Estimates from a network trained on simulations for known or invented materials:

monoclinic Sc₈NiZn₂ [C2/m] by ML-r²SCAN -> plasma frequency 1.54 eV
tetragonal Cs₂AuBr₇ [I4̄2m] by ML-r²SCAN+rVV10 -> hole mass 1.73 m_e